Machine-learning estimates, not calculations

estimated r²SCAN+rVV10 gives cubic TbZn(100) on cubic LaBi(100) a work of separation of 1.62 J/m².
estimated r²SCAN+rVV10 gives P42/mnm V8N(110) on F-43m GaSb(110) (remark: this method failed a lab check: work of separation) a work of separation of 2.78 J/m².
estimated r²SCAN+rVV10 gives Fm-3m Pt(111) on Pna21 CdP2(010) (remark: this method failed a lab check: work of separation) a work of separation of 2.52 J/m².
estimated r²SCAN+rVV10 gives the In(101)/rock salt-structured BaO(110) interface (remark: this method failed a lab check: a work of adhesion's change between two substrates) a work of separation of 1.05 J/m².
estimated r²SCAN+rVV10 predicts that tetragonal V8N(110) on cubic TiRe(100) has a work of separation of 7.1 J/m².
estimated r²SCAN+rVV10 gives rhombohedral Bi(0001) on hexagonal SrPd5(0001) a work of separation of 2.25 J/m².
estimated r²SCAN+rVV10 predicts that Fm-3m Co(110) on P4/mbm V3B2(201) has a work of separation of 4.71 J/m².
estimated r²SCAN+rVV10 gives hexagonal BeO(11-20) on orthorhombic AlTaO4(010) a work of separation of 2.21 J/m².
estimated r²SCAN+rVV10 predicts that orthorhombic SrCaSn(001) on hexagonal Si3N4(10-10) has a work of separation of 1.86 J/m².
estimated r²SCAN+rVV10 gives P42/mnm MgH2(110) on Imma MgB7(011) a work of separation of 1.98 J/m².
estimated r²SCAN+rVV10 gives rhombohedral Ni3Se2(10-11) on cubic TiC(100) a work of separation of 1.62 J/m².
estimated r²SCAN+rVV10 predicts that Sc(0001) on MgSiN2(100) (β-NaFeO2 structure) (remark: this method failed its lab check) has a work of separation of 2.81 J/m².
estimated r²SCAN+rVV10 gives cubic ScAl3(100) on TaN(10-10) [P-6m2] a work of separation of 3 J/m².
estimated r²SCAN+rVV10 gives tetragonal NbP(103) on cubic TiTc(111) a work of separation of 4.05 J/m².
estimated r²SCAN+rVV10 gives P63/mmc Hf2S(0001) on P63/m Si3N4(10-10) (remark: this method failed a lab check: work of separation) a work of separation of 3.45 J/m².
estimated r²SCAN+rVV10 gives hexagonal LaGa2(0001) on tetragonal AgAlTe2(110) (remark: this method failed a lab check: work of separation) a work of separation of 1.75 J/m².